Estimates from a network trained on simulations for real and hypothetical materials (not first-principles results):

We ran ML-r2SCAN+rVV10 on amorphous N63Si37 at 2.884 g/cm³ (remark: a learned potential made the glass) and found that its Young's modulus of elasticity is 249 GPa.

We ran ML-r2SCAN+rVV10 on a-Si$_{0.71}$B$_{0.29}$O$_{0.22}$N$_{1.09}$ (remark: a learned potential made the glass) and found that its Young's modulus of elasticity is 209 GPa.